Values estimated by a neural network for materials that may not exist (not simulated directly)

K14Yb2Pd7Se17 (P31m)
functional: ML-r2SCAN+rVV10
elastic constant (C33): 40 GPa

Cd3Se2S2 (C2/m)
functional: ML-r2SCAN
elastic constant (C33): 82 GPa